Machine-learning estimates, not calculations

monoclinic HfO2 (P21/c), Ba on Hf's site next to interstitial Be | estimated DFT-HSE06 | association energy for (Ba_Hf–Beᵢ)⁰ from Ba_Hf²⁻ + Beᵢ²⁺ (> 0 is attractive) 1.41 eV